Estimated by a model fitted to DFT

Compound  Symmetry  System  Method  Remark  Result
monoclinic HfO2  P21/c  Cu substituting for Hf next to a P atom occupying a Hf site  ML-HSE06  -  binding energy associated with Cu_Hf(-1) + P_Hf(+1) → Cu_Hf–P_Hf(0) 1.08 eV
3C-SiC  F-43m  first-neighbour pair formed by the C monovacancy and one Li atom in place of a host Si atom  ML-predicted HSE06  shallow levels aren't counted  location of ε(0/-1) above the valence band edge 1.82 eV